Estimates, from a fitted model

Columns: ML-estimated band-gap energy [electron-volts]; ML-estimated melting point [K]; ML-estimated total thermal conductivity [W/(m K)]
Bi3FO4 = 2.95 1150 1.22
Yb4Ti(SeO)4 = 0.88 1728 1.36
Mg2Ge0.19Si0.81 = 0.77 1334 4.15
AgHf2(PO4)3 = 5.72 1647 2.59
BaZrAg2Se4 = 1.56 1264 0.499
K3Eu3Mn2Sn3S14 = 1.57 1159 1.09
BaAl2SiS6 = 4.05 1398 1.08
Bi2Hf2S7 = 1.27 1385 1.17
Sr0.15Zn2.85N2 = 1.47 1531 4.50
Nb0.5Zr0.5N0.5O1.5 = 2.45 2113 3.80
K2RbSbS4 = 2.92 909 0.89
Al0.7Mn0.3N = 3.14 2095 17.2
monoclinic Na2Zr3O7 (P21/m) = 5.18 1947 3.50
SmAl(BO3)2 = 6.82 1600 5.3
Rb2PdI0.1Br5.9 = 1.58 713 0.66
Cu2HgSn0.7Si0.3Se4 = 0.72 1014 1.08
BaBiCl0.75Br0.25O2 = 3.48 1341 1.04
MgV2F12 = 3.78 497 1.86
K4Si3Zn2O10 = 5.58 1354 2.18
CdSb2O5.7S0.3 = 3.59 1194 2.20
Mg2NNa2O9Ta3 = 3.36 1731 2.16
Ca2Rh2O5 = 1.44 1815 4.19
Er2Se5S13 = 1.91 638 1.39
Cu(ClO3)2 = 3.32 440 1.92